boron lithium oxide glass (B0.83Li0.17O1.33)
functional: ML-r2SCAN with HSE06's shift
remark: a learned potential made the glass; this method failed a lab check
predicted Tauc bandgap E_g: 7.7 eV

amorphous Si51B30Zr13Al6 oxynitride with 40% N
functional: ML-r2SCAN with HSE06's shift
remark: a learned potential made the glass; this method failed a lab check
predicted Tauc bandgap E_g: 4.0 eV

aluminum silicon scandium oxide glass (Si/(Al+Si+Sc) = 0.16, Sc/(Al+Si+Sc) = 0.11)
functional: ML-r2SCAN with HSE06's shift
remark: a learned potential made the glass; this method failed a lab check
predicted Tauc bandgap E_g: 6.1 eV

amorphous Ta35Hf28Al21Nb16 oxide
functional: ML-r2SCAN with HSE06's shift
remark: a learned potential made the glass; this method failed a lab check
predicted Tauc bandgap E_g: 4.5 eV

amorphous Zn68Ga18W8Sn6 oxide
functional: ML-r2SCAN with HSE06's shift
remark: a learned potential made the glass; this method failed a lab check
predicted Tauc bandgap E_g: 3.0 eV

hafnium niobium aluminum zinc oxide glass (Nb/(Hf+Nb+Al+Zn) = 0.18, Al/(Hf+Nb+Al+Zn) = 0.13, Zn/(Hf+Nb+Al+Zn) = 0.05)
functional: ML-r2SCAN with HSE06's shift
remark: a learned potential made the glass; this method failed a lab check
predicted Tauc bandgap E_g: 4.4 eV

Te-Ge-As glass (21 at.% Ge and 17 at.% As, balance Te)
functional: ML-r2SCAN with HSE06's shift
remark: a learned potential made the glass; this method failed a lab check
predicted Tauc bandgap E_g: 0.6 eV

amorphous Ni58Nb17Y16Hf9 oxide
functional: ML-r2SCAN with HSE06's shift
remark: a learned potential made the glass; this method failed a lab check
predicted Tauc bandgap E_g: 4.2 eV